Estimated by a model fitted to DFT

## I4/mmm ZrAl3(101) on I4/mmm HfH2(101)
estimated r2SCAN+rVV10 results
work of separation: 2.3 J/m2